According to ML-r²SCAN with HSE06's shift, amorphous Bi83Ni9Y8 oxide (remark: a learned potential made the glass; this method failed a lab check) has an estimated Tauc bandgap Eg of 2.98 eV. At the ML-r²SCAN with HSE06's shift level, amorphous silicon boron lanthanum oxynitride (B/(Si+B+La) = 0.27, La/(Si+B+La) = 0.08, N/(N+O) = 0.4) (remark: a learned potential made the glass; this method failed a lab check) shows an estimated Tauc bandgap Eg of 5.14 eV.